Estimated by a model fitted to DFT

| Crystal | Theory | Ideal work of separation (W_sep) [J m⁻²] |
|---|---|---|
| tetragonal Rb2HgO2(101) covered by rhombohedral BaTiF6(11-20) | ML-predicted r2SCAN+rVV10 | 0.18 |